Surrogate-model predictions

{"compound": "tetragonal CoPt(100)/cubic AuZn(110) stack", "method": "ML-predicted r2SCAN+rVV10", "interface separation energy [J/m^2]": 3.33}